ML estimates:

When PbMg₁₆Hf₁₅N₃₂ (P-4m2) is calculated with ML-DFT-r2SCAN, the B0 is 200 GPa. When Zr₃Ga₃In₂Sb (P4mm) is calculated with ML-DFT-r2SCAN, the B0 is 97 GPa. We ran ML-DFT-r2SCAN on NbB₁₂ (Fm-3m) and found that its B0 is 252 GPa. We ran ML-DFT-r2SCAN on YAu₂Cu₃ (I4/m) and found that its B0 is 123 GPa. We ran ML-DFT-PBEsol on TiRh11 (P-3m1) and found that its B0 is 285 GPa. When AgCdRhF₆ (P-31c) is calculated with ML-DFT-r2SCAN, the B0 is 50.4 GPa. When Mg14CrSn (Amm2) is calculated with ML-DFT-r2SCAN, the B0 is 42.3 GPa. We ran ML-DFT-r2SCAN on KNa₂TaO₂ (P2₁/c) and found that its B0 is 22.3 GPa. We ran ML-DFT-r2SCAN on Mn₂Fe₃NiSi₂ (P4₂/nnm) and found that its B0 is 193 GPa. We ran ML-DFT-r2SCAN on BiCuO₃ (R3c) and found that its B0 is 123 GPa. When Ba2Au3Ga6 (P-62m) is calculated with ML-DFT-r2SCAN, the B0 is 61 GPa. When Y₆Al₆V₃Pd₄Pt₂₁ (P2₁/m) is calculated with ML-DFT-r2SCAN, the B0 is 176 GPa.